According to ML-r2SCAN with HSE06 band edges, PdGa5 on AlGaN2(000-1) (remark: this method failed a lab check) has an electron barrier of 2.06 eV.
At the ML-r2SCAN level, MgCoO2 [P3m1, trigonal] shows an electronic permittivity of 4.03.
At the ML-r2SCAN+U level, the neutral Mg vacancy (V(Mg)) in Ca2MgWO6 [P-1, triclinic] (Mg-rich limit) shows a formation energy of 9.52 eV.
According to ML-r2SCAN+rVV10, amorphous Sb35Se51Te9Ge5 (remark: a learned potential made the glass) has a formation energy of -0.16 eV/atom.
At the ML model of a dielectric-dependent hybrid + SOC level, the β-AlGaO3/β-Al0.5In0.5GaO3 heterojunction, pseudomorphic on β-Al0.25Ga1.75O3(010) (remark: this method failed a lab check) shows an electron barrier from the first layer into the second of -1.26 eV.
At the ML-r2SCAN+rVV10 level, Na3LiAl8Ag4Te16 [Cm] shows a bulk modulus of 34.8 GPa.
At the ML-HSE06 level, InRh6Ge4 [P-6m2] shows an estimated band gap of 0.00 eV.
According to ML-r2SCAN, Ta6V5Tc15Ge9 [P-6m2, hexagonal] (remark: without LO-TO splitting) has a highest zone-center phonon frequency of 326 cm⁻¹.